Machine-learning estimates, not calculations

formula, symmetry, system, functional, result
c-boron nitride, -, In-S pair (In_B–S_N), ML-predicted HSE06 hybrid DFT, binding energy Eb for In_B (q = 0) + S_N (q = +1) -> (In_B-S_N) (q = +1) (isolated defects minus complex) -0.54 eV
zinc blende SiGe, "F4̄3m, cubic", "Ga-In pair (Ga_Si–In_Si), ordered alloy structure", ML-HSE06 hybrid DFT, binding energy Eb for Fermi level in the middle of the gap (isolated defects minus complex) -0.32 eV
monoclinic zirconia, -, N-vacancy pair (N_O–V_Zr), surrogate HSE06 hybrid DFT, binding energy Eb for Fermi level in the middle of the gap (isolated defects minus complex) 0.99 eV
β-silicon nitride, "P6₃/m, hexagonal", C-Ga pair (C_Si–Ga_N), ML-estimated HSE06 hybrid DFT, binding energy Eb for C_Si (q = -1) + Ga_N (q = -1) -> (C_Si-Ga_N) (q = -2) (isolated defects minus complex) 3.57 eV
zinc-blende GaAs, F-43m, Cu on Ga's site next to interstitial Mn, surrogate HSE06 hybrid DFT, binding energy Eb for Fermi level at the valence band maximum (isolated defects minus complex) 1.12 eV
aluminum nitride, -, As-Ni pair (As_N–Ni_Al), surrogate HSE06 hybrid DFT, binding energy Eb for neutral defects (isolated defects minus complex) 1.5 eV
zinc-blende InP, F-43m, Lu on In's site next to P on In's site, estimated HSE06 hybrid DFT, binding energy Eb for neutral defects (isolated defects minus complex) 0.23 eV
2H-molybdenum disulfide, "P6₃/mmc, hexagonal", Mg-P pair (Mg_Mo–P_S), ML-predicted HSE06 hybrid DFT, binding energy Eb for neutral defects (isolated defects minus complex) 1.3 eV
wurtzite GaN, P63mc, Cu on Ga's site next to a vacancy of N, ML-HSE06 hybrid DFT, binding energy Eb for neutral defects (isolated defects minus complex) 4.16 eV
anatase titanium dioxide, "I4₁/amd, tetragonal", Hf-Mg pair (Hf_Ti–Mg_Ti), ML-predicted HSE06 hybrid DFT, binding energy Eb for Hf_Ti (q = 0) + Mg_Ti (q = +1) -> (Hf_Ti-Mg_Ti) (q = +1) (isolated defects minus complex) 0.07 eV
silicon, -, Ag-Li pair (Ag_Si–Liᵢ), surrogate HSE06 hybrid DFT, binding energy Eb for neutral defects (isolated defects minus complex) 1.2 eV
HfZrO4, Pc, "Mg on Hf's site next to Mn on Zr's site, an ordered alloy", surrogate HSE06 hybrid DFT, binding energy Eb for neutral defects (isolated defects minus complex) 0.81 eV
theta-alumina, -, Si-H pair (Si_O–Hᵢ), surrogate HSE06 hybrid DFT, binding energy Eb for neutral defects (isolated defects minus complex) 3.32 eV
alpha-quartz silica, -, Mg-O pair (Mg_Si–O_Si), ML-estimated HSE06 hybrid DFT, binding energy Eb for Mg_Si (q = 0) + O_Si (q = 0) -> (Mg_Si-O_Si) (q = 0) (isolated defects minus complex) 3.02 eV
HfSiO4, I41/amd, vacancy of O next to interstitial Ni, surrogate HSE06 hybrid DFT, binding energy Eb for V_O (q = 0) + Niᵢ (q = +1) -> (V_O-Niᵢ) (q = +1) (isolated defects minus complex) 1.58 eV
cubic diamond (carbon), -, Sc-H pair (Sc_C–Hᵢ), ML-estimated HSE06 hybrid DFT, binding energy Eb for neutral defects (isolated defects minus complex) 3.27 eV
β-gallium oxide, -, Cl-W pair (Cl_O–W_Ga), ML-estimated HSE06 hybrid DFT, binding energy Eb for neutral defects (isolated defects minus complex) 0.01 eV
zinc oxide, -, vacancy-Co pair (V_Zn–Coᵢ), ML-HSE06 hybrid DFT, binding energy Eb for V_Zn (q = 0) + Coᵢ (q = +2) -> (V_Zn-Coᵢ) (q = +2) (isolated defects minus complex) 3.22 eV
c-indium oxide, -, As-Si pair (As_O–Si_In), surrogate HSE06 hybrid DFT, binding energy Eb for neutral defects (isolated defects minus complex) 1.99 eV
magnesium oxide, -, Cl-Ga pair (Cl_O–Ga_O), estimated HSE06 hybrid DFT, binding energy Eb for Cl_O (q = +1) + Ga_O (q = +3) -> (Cl_O-Ga_O) (q = +4) (isolated defects minus complex) -0.55 eV
cubic Sc2O3, Ia-3, "Nb on Sc's site next to interstitial vanadium (V, which isn't a vacancy)", surrogate HSE06 hybrid DFT, binding energy Eb for Nb_Sc (q = +2) + vanadiumᵢ (q = +1) -> (Nb_Sc-vanadiumᵢ) (q = +3) (isolated defects minus complex) -0.12 eV
rutile SnO2, P42/mnm, N on O's site next to S on O's site, ML-HSE06 hybrid DFT, binding energy Eb for N_O (q = -1) + S_O (q = 0) -> (N_O-S_O) (q = -1) (isolated defects minus complex) 0.14 eV
germanium, -, vacancy-Co pair (V_Ge–Coᵢ), surrogate HSE06 hybrid DFT, binding energy Eb for V_Ge (q = -1) + Coᵢ (q = +1) -> (V_Ge-Coᵢ) (q = 0) (isolated defects minus complex) 1.26 eV
tungstenite (tungsten disulfide), "P6₃/mmc, hexagonal", Cl-vacancy pair (Cl_S–V_W), estimated HSE06 hybrid DFT, binding energy Eb for Cl_S (q = +1) + V_W (q = -1) -> (Cl_S-V_W) (q = 0) (isolated defects minus complex) 1.78 eV
sinoite (disilicon dinitride oxide), -, S-S pair (S_N–S_O), ML-predicted HSE06 hybrid DFT, binding energy Eb for S_N (q = +1) + S_O (q = 0) -> (S_N-S_O) (q = +1) (isolated defects minus complex) 0.15 eV
4H-silicon carbide, -, W-H pair (W_Si–Hᵢ), ML-estimated HSE06 hybrid DFT, binding energy Eb for Fermi level in the middle of the gap (isolated defects minus complex) 1.23 eV
rhombohedral lanthanum aluminate, "R3̄c, rhombohedral", pair made of H at an interstitial site and vanadium at an interstitial site, surrogate HSE06 hybrid DFT, binding energy Eb for neutral defects (isolated defects minus complex) 2.17 eV
CuAu-I ordered InGaAs₂, -, "Mo-Sc pair (Mo_Ga–Sc_In), ordered alloy structure", ML-HSE06 hybrid DFT, binding energy Eb for Mo_Ga (q = +1) + Sc_In (q = 0) -> (Mo_Ga-Sc_In) (q = +1) (isolated defects minus complex) 0.01 eV
o-hafnium oxide, "Pca2₁, orthorhombic", W-vacancy pair (W_Hf–V_O), estimated HSE06 hybrid DFT, binding energy Eb for Fermi level in the middle of the gap (isolated defects minus complex) 0.13 eV
gallium phosphide, -, Si-O pair (Si_P–Oᵢ), ML-estimated HSE06 hybrid DFT, binding energy Eb for neutral defects (isolated defects minus complex) 0.28 eV
InGaZnO4, P2/m, "Sr on Ga's site next to Zr on In's site, an ordered alloy", surrogate HSE06 hybrid DFT, binding energy Eb for Fermi level at the conduction band minimum (isolated defects minus complex) 0.42 eV
α-SnO, P4/nmm, P on O's site next to a vacancy of Sn, estimated HSE06 hybrid DFT, binding energy Eb for P_O (q = -1) + V_Sn (q = -2) + 2 h⁺ -> (P_O-V_Sn) (q = -1) (isolated defects minus complex) 1.27 eV